Machine-learning estimates, not calculations

rhombohedral LAO, Na-H pair (Na_La–Hᵢ) by surrogate HSE06 => binding energy (positive if they attract) (Na_La(-1) + H_i(+1) → Na_La–H_i(0)) 0.76 eV
zincblende silicon carbide, P-Sc pair (PSi–ScC) by ML-predicted HSE06 (remark: shallow levels aren't counted) => transition level below conduction band (+2/+1) 1.65 eV
HfO2 (space group Pca21), N on O's site next to interstitial Li by ML-estimated HSE06 => binding energy (positive if they attract) (N_O(+5) + Li_i(+1) → N_O–Li_i(+6)) -0.22 eV
2H-tungsten disulfide, Si-vacancy pair (SiW–VW) by estimated HSE06 => binding energy (positive if they attract) (between neutral defects) 0.88 eV
wurtzite AlN (space group P63mc), Ga on Al's site next to Mn on Al's site by ML-estimated HSE06 => binding energy (positive if they attract) (Ga_Al(0) + Mn_Al(0) → Ga_Al–Mn_Al(0)) 0.01 eV
alpha-quartz silica (space group P3₂21), Na-F pair (Na_Si–Fᵢ) by ML-HSE06 (remark: shallow levels aren't counted) => transition level above valence band (0/-1) 2.37 eV
zinc selenide (ZnSe), diffusion of interstitial F, +1 charge state by estimated HSE06 => migration barrier 1.55 eV
molybdenum (Mo), Mo-vacancy-assisted migration of Mo-site Y by surrogate r2SCAN => migration barrier 1.65 eV
alpha-Al2O3 (space group R-3c), Hf on Al's site next to Sn on Al's site by ML-estimated HSE06 (remark: shallow levels aren't counted) => transition level above valence band (+2/0) 4.84 eV
β-gallium(III) oxide, Sn-Li pair (Sn_Ga–Liᵢ) by surrogate HSE06 => binding energy (positive if they attract) (Sn_Ga(+1) + Li_i(+1) + 2 e⁻ → Sn_Ga–Li_i(0)) -0.27 eV
α-quartz germania, Hf-Mo pair (HfGe–MoGe) by ML-predicted HSE06 => binding energy (positive if they attract) (Fermi level at the conduction band's bottom) 0.25 eV
anatase (titanium dioxide), Br-vacancy pair (BrO–VTi) by ML-estimated HSE06 (remark: shallow levels aren't counted) => transition level above valence band (+3/+1) 1.39 eV
cadmium telluride (CdTe), Cu-Ge pair (CuCd–GeCd) by surrogate HSE06 => binding energy (positive if they attract) (Cu_Cd(-1) + Ge_Cd(+2) → Cu_Cd–Ge_Cd(+1)) 0.62 eV
IGZO (InGaZnO₄) (space group P2/m), Y-O pair (Y_Zn–Oᵢ), an ordered alloy by ML-predicted HSE06 => binding energy (positive if they attract) (Y_Zn(+1) + O_i(-2) → Y_Zn–O_i(-1)) 1.67 eV
gallium phosphide (GaP), Ag-C pair (Ag_Ga–Cᵢ) by estimated HSE06 => binding energy (positive if they attract) (Ag_Ga(-1) + C_i(0) → Ag_Ga–C_i(-1)) 1.17 eV
baddeleyite (zirconium dioxide), In-Mg pair (InZr–MgZr) by ML-predicted HSE06 (remark: shallow levels aren't counted) => transition level above valence band (0/-1) 1.01 eV
Si (space group Fd-3m), Ni migration by the interstitial mechanism, diamond-cubic, charge +1 by ML-r2SCAN => migration barrier 0.19 eV
gallium arsenide (GaAs), complex of substitutional Li on the Ga site and a vanadium interstitial defect by estimated HSE06 (remark: shallow levels aren't counted) => transition level above valence band (0/-1) 1.08 eV
gallium nitride (GaN), Be-Cu pair (BeGa–CuGa) by ML-estimated HSE06 => binding energy (positive if they attract) (Be_Ga(-1) + Cu_Ga(-1) → Be_Ga–Cu_Ga(-2)) -0.19 eV
ordered Hf₀.₅Zr₀.₅O₂ (space group Pc), C-P pair (CZr–PZr), an ordered alloy by ML-estimated HSE06 => binding energy (positive if they attract) (C_Zr(+2) + P_Zr(+1) → C_Zr–P_Zr(+3)) 1.21 eV
hexagonal boron nitride, Si-Ta pair (SiB–TaB) by ML-estimated HSE06 => binding energy (positive if they attract) (Si_B(0) + Ta_B(0) → Si_B–Ta_B(0)) 1.23 eV
beta-silicon nitride (space group P6₃/m), Lu-Sb pair (LuSi–SbSi) by ML-HSE06 (remark: shallow levels aren't counted) => transition level above valence band (+1/0) 0.45 eV
aluminum arsenide (AlAs), complex of a Ni interstitial defect and a vanadium interstitial defect by ML-predicted HSE06 => binding energy (positive if they attract) (Ni_i(0) + vanadium_i(+1) → Ni_i–vanadium_i(+1)) 0.38 eV
gallium antimonide (GaSb), Se-Te pair (SeSb–TeSb) by ML-predicted HSE06 (remark: shallow levels aren't counted) => transition level above valence band (+2/0) 0.65 eV